However they are worded, all statements below give machine-learned estimates of the named method's results, not calculations or measurements. Some random noise has been added.

The Eb for neutral pair from neutral constituents (> 0 is attractive) for a substitutional Sr impurity at the W site paired with a substitutional P impurity at the Se site in 2H-Se2W, according to ML-estimated HSE06, is about 0.5 eV.
What does ML-estimated r2SCAN+rVV10 give for the relaxed work of separation (cost per unit area of detaching the film, with the impurity on the more favourable face) of the Sn (100)/PtSi (111) boundary decorated with silicon at 0.43 monolayer coverage (remark: this method has passed no lab check, and failed one on pairs that react)? about 1.49 J/m^2.
In ML-estimated r2SCAN, the best-site segregation energy associated with indium on the Si sublattice where Sb (arsenic type) meets SiGe (110) (remark: an idealized interface) is -0.9 eV.
The predicted binding energy Eb for neutral defects (positive means attraction) for a La atom occupying a Ga lattice site paired with a Cr atom occupying a Ga lattice site in alpha-GaN, using ML-estimated HSE06, is 0.99 eV.
Going by ML-estimated HSE06, the interstitial-to-cluster binding energy for a single platinum interstitial trapped by a vacancy whose nearest neighbours include one Al in diamond cubic Si (Fd-3m) (remark: all defects neutral) should be about 4.5 eV.
Note on an interface holding 9.1 atoms/nm² of oxygen between Ir (111) and baddeleyite-structured ZrO2 (111) (remark: this method failed a lab check: a work of adhesion's change between two substrates): work of separation after relaxation with ML-estimated r2SCAN+rVV10 is 0.5 J/m^2.
Question: For selenium substituting for Si at the buried interface of Ti5Sn3-covered Si (111) (remark: an idealized interface), what is the interfacial segregation energy (energy at the preferred interface site, taking the semiconductor interior as zero) in ML-estimated r2SCAN? Answer: about -2.92 eV.
Density functional theory with ML-estimated HSE06 puts the association energy (> 0 is attractive) for neutral pair from neutral constituents for a Ta substitutional on N complexed with a vanadium substitutional on Si in sinoite (disilicon dinitride oxide) at about 1.45 eV.
The entry for an extra carbon atom between lattice sites at the boundary between Si (111) and a film of HfGe (FeB type) (remark: an idealized interface) records the ML-estimated r2SCAN bulk-to-interface transfer energy (dopant energy at the best interface site minus that in the semiconductor) as about -2.9 eV.
The short answer is that the ML-estimated r2SCAN+rVV10 relaxed work of separation for the Mo (110)/B-terminated TiB2 (0001) interface after the addition of chlorine at 0.28 monolayer coverage (remark: this method has passed no lab check, and failed one on pairs that react) is 1.6 J/m^2.
In this work, the work of separation for Ta (110) on Ti2N (111) with silicon at an areal density of 7.8 nm^-2 trapped beneath the film (remark: this method has passed no lab check, and failed one on pairs that react) at the ML-estimated r2SCAN+rVV10 level is 2.76 J/m^2.
The short answer is that the ML-estimated r2SCAN segregation energy (dopant energy at the best interface site minus that inside the semiconductor) for a single aluminum interstitial sitting between the RuZn3 film and the Si (001) surface (remark: an idealized interface) is about -2.24 eV.
The interfacial dopant segregation energy obtained with ML-estimated r2SCAN for ZrSi on Si (110) with the carbon interstitial at the interface (remark: an idealized interface) is -1.8 eV.
When a substitutional calcium impurity at the silicon site next to a substitutional yttrium impurity at the germanium site in zinc-blende SiGe (No. 216, atomically ordered alloy) is treated with ML-estimated HSE06, the complex binding energy for neutral pair from neutral constituents (isolated defects minus complex) is 2.5 eV.
Entry for Sb on Ti's site next to interstitial F in tetragonal SrTiO3 (I4/mcm): ML-estimated HSE06 binding energy Eb (neutral defects, isolated defects minus complex) = about 3.2 eV.
With exchange and correlation described by ML-estimated r2SCAN, the energy of segregation (dopant at the optimal interface site minus dopant in the semiconductor) for the antimony-on-Ge substitution placed at the Lu5Si3-on-Ge (001) interface (remark: an idealized interface) is -1.1 eV.
We consider Br on As's site next to Ca on B's site in cubic BAs (F-43m), for which the ML-estimated HSE06 pair binding energy (positive if bound) for neutral pair from neutral constituents is about 2.9 eV.
Estimated pair binding energy (positive if bound) for neutral pair from neutral constituents for the vacancy–Sc complex (Vac_N–Sc_i) in β-Si3N4 (ML-estimated HSE06): 2.4 eV.
